Surrogate-model predictions

nickel monosilicide (011) [Pnma] on top of Cu<sub>3</sub>Al(001) [Pmmn] / ML-estimated r²SCAN+rVV10 / work of separation 2.81 J/m²
Rh(001) on Sn-ended Zr2SnC(0001) (211 MAX structure) / ML-estimated r²SCAN+rVV10 (remark: this method has passed no lab check, and failed one on pairs that react) / work of separation 4.05 J/m²
platinum(100) [Fm-3m] on top of Zr<sub>5</sub>Si<sub>3</sub>(0001) [P6<sub>3</sub>/mcm] / ML-estimated r²SCAN+rVV10 / work of separation 5.8 J/m²
P4/mmm TiAlN2(001) [rock salt (100)] on I4/mmm Na2HgO2(001) / ML-estimated r²SCAN+rVV10 (remark: this method failed a lab check: work of separation) / work of separation 0.94 J/m²
Ti<sub>2</sub>Se(110) [Pnnm] on top of tantalum(110) [Im-3m] / ML-estimated r²SCAN+rVV10 / work of separation 3.65 J/m²
Hf<sub>3</sub>Te<sub>2</sub>(001) [I4/mmm] on top of calcium oxide (100) [Fm-3m] / ML-estimated r²SCAN+rVV10 (remark: this method failed a lab check: work of separation) / work of separation 0.37 J/m²
dihafnium silicide (001) [I4/mcm] on top of molybdenum disulfide (0001) [R3m] / ML-estimated r²SCAN+rVV10 (remark: this method failed a lab check: work of separation) / work of separation 2.06 J/m²
C2/m NbAs2(001) on Pnnm NiSb2(010) / ML-estimated r²SCAN+rVV10 / work of separation 1.85 J/m²
I41/amd YSi2(001) on P4/mmm MnIr(110) / ML-estimated r²SCAN+rVV10 / work of separation 3.87 J/m²
Co<sub>2</sub>MnSn(100) [Fm-3m] on top of calcium chloride (100) [Pnnm] / ML-estimated r²SCAN+rVV10 (remark: this method failed a lab check: work of separation) / work of separation 0.77 J/m²
hafnium dodecaboride (110) [Fm-3m] on top of indium monotelluride (100) [Fm-3m] / ML-estimated r²SCAN+rVV10 / work of separation 1.59 J/m²
nickel carbide (01-12) [R-3c] on top of iron diphosphide (010) [Pnnm] / ML-estimated r²SCAN+rVV10 (remark: this method failed a lab check: work of separation) / work of separation 3.47 J/m²
HgIn(11-20) [R-3m] on top of CaMgC<sub>2</sub>O<sub>6</sub>(10-14) [R-3] / ML-estimated r²SCAN+rVV10 (remark: this method failed a lab check: work of separation) / work of separation 0.36 J/m²
titanium monosilicide (110) [Pnma] on top of germanium telluride (11-20) [R3m] / ML-estimated r²SCAN+rVV10 (remark: this method failed a lab check: work of separation) / work of separation 1.3 J/m²
thallium(0001) [P6<sub>3</sub>/mmc] on top of pentatitanium trisilicide (10-11) [P6<sub>3</sub>/mcm] / ML-estimated r²SCAN+rVV10 / work of separation 1.81 J/m²
iron palladium (001) [P4/mmm] on top of tin diselenide (0001) [P-3m1] / ML-estimated r²SCAN+rVV10 (remark: this method failed a lab check: work of separation) / work of separation 3.07 J/m²